Surrogate-model predictions

Q: What does ML-estimated r²SCAN+rVV10 give for tetragonal TaAs (103)/orthorhombic Pd$_{7}$Se$_{4}$ (010)?
A: The work of separation is 2.1 J/m².

Task: estimate the ML-estimated r²SCAN+rVV10 result for hexagonal Sc$_{2}$O$_{2}$S (0001)/cubic BeSe (111)A.
Answer: work of separation 1.8 J/m²

Q: What does ML-estimated r²SCAN+rVV10 give for Fm-3m Co2FeAl(110) on I4/mcm Cr5B3(001)?
A: The work of separation is 5.3 J/m².

Task: estimate the ML-estimated r²SCAN+rVV10 result for cubic ZrRu (100)/tetragonal Zr$_{2}$Ni (211).
Answer: work of separation 4.7 J/m²